Output of a DFT surrogate for known or invented materials (not first-principles results)

When Ba3Ge4 [P-4m2] is calculated with ML-r²SCAN, the resistivity ρ at 300 K is 150 uOhm cm.

We ran ML-r²SCAN on CrCo₂Ir [Ama2] and found that its resistivity ρ at 300 K is 24.9 uOhm cm.

We ran ML-r²SCAN on YPd2Au2 [I4/mmm] and found that its resistivity ρ at 300 K is 10.7 uOhm cm.

We ran ML-r²SCAN on MgPd3Au4 [C222] and found that its resistivity ρ at 300 K is 5.7 uOhm cm.

We ran ML-PBEsol with spin–orbit coupling on Sb₃W [Immm] and found that its resistivity ρ at 300 K is 49 uOhm cm.

When YNbB₄ [P6/mmm] is calculated with ML-PBEsol, the resistivity ρ at 300 K is 7.8 uOhm cm.

We ran ML-PBEsol with spin–orbit coupling on VPd₁₂Bi₃ [P4/mmm] and found that its resistivity ρ at 300 K is 65 uOhm cm.

When Li6Ga2Sn3Pt2 [Pmmm] is calculated with ML-r²SCAN, the resistivity ρ at 300 K is 19.3 uOhm cm.

We ran ML-PBEsol with spin–orbit coupling on Er₁₅Hf₂Tl₉ [P6₃/mcm] and found that its resistivity ρ at 300 K is 192 uOhm cm.

We ran ML-PBEsol on MnCuAl₂ [I4/mmm] and found that its resistivity ρ at 300 K is 23.0 uOhm cm.

When BaCa₂Al₂Ge₂ [Pmm2] is calculated with ML-r²SCAN, the resistivity ρ at 300 K is 64 uOhm cm.

We ran ML-r²SCAN on Y₃Co₄ [Immm] and found that its resistivity ρ at 300 K is 62 uOhm cm.

When Nb₂CoB₂ [Immm] is calculated with ML-r²SCAN, the resistivity ρ at 300 K is 23.7 uOhm cm.

We ran ML-r²SCAN on Pd₅AgSi [Pnnm] and found that its resistivity ρ at 300 K is 8.2 uOhm cm.

When CsCu6Rh [Im-3m] is calculated with ML-PBEsol with spin–orbit coupling, the resistivity ρ at 300 K is 18.2 uOhm cm.

When Mn₃B₄ [Immm] is calculated with ML-r²SCAN, the resistivity ρ at 300 K is 22.6 uOhm cm.

We ran ML-PBEsol with spin–orbit coupling on SrYPt₄ [F-43m] and found that its resistivity ρ at 300 K is 35.4 uOhm cm.

We ran ML-r²SCAN on Cs2Ag3Co [Cm] and found that its resistivity ρ at 300 K is 59 uOhm cm.

When BaSn [Cmcm] is calculated with ML-PBEsol with spin–orbit coupling, the resistivity ρ at 300 K is 64 uOhm cm.

When CuNi₄Se₈ [F-43m] is calculated with ML-PBEsol, the resistivity ρ at 300 K is 52 uOhm cm.

When Pt2CuGe4 [R-3m] is calculated with ML-r²SCAN, the resistivity ρ at 300 K is 23.4 uOhm cm.

We ran ML-PBEsol on eta-Fe₅Si₃ and found that its resistivity ρ at 300 K is 98 uOhm cm.

We ran ML-r²SCAN on Mg5Sc3Cu3Sn4Ir4 [R-3m] and found that its resistivity ρ at 300 K is 35.0 uOhm cm.

When SmPdAl [P-62m] is calculated with ML-r²SCAN, the resistivity ρ at 300 K is 49 uOhm cm.

We ran ML-r²SCAN on Zr₃GeC [Cmcm] and found that its resistivity ρ at 300 K is 32.2 uOhm cm.

When Si₂MoCN₂ [P4/mmm] is calculated with ML-r²SCAN, the resistivity ρ at 300 K is 17.3 uOhm cm.

When Sc₄LiGe [I422] is calculated with ML-r²SCAN, the resistivity ρ at 300 K is 87 uOhm cm.

When Sc₃In [Pm-3m] is calculated with ML-r²SCAN, the resistivity ρ at 300 K is 39.7 uOhm cm.

When Hf₇Mg₃Ga₂Ni₄Ru [Pmc2₁] is calculated with ML-r²SCAN, the resistivity ρ at 300 K is 82 uOhm cm.

We ran ML-PBEsol on La₄GaBiO [Cmcm] and found that its resistivity ρ at 300 K is 120 uOhm cm.

We ran ML-PBEsol with spin–orbit coupling on SrGa2Sn2 [I4/mmm] and found that its resistivity ρ at 300 K is 24.7 uOhm cm.

When YSe₂ [R-3m] is calculated with ML-PBEsol with spin–orbit coupling, the resistivity ρ at 300 K is 57 uOhm cm.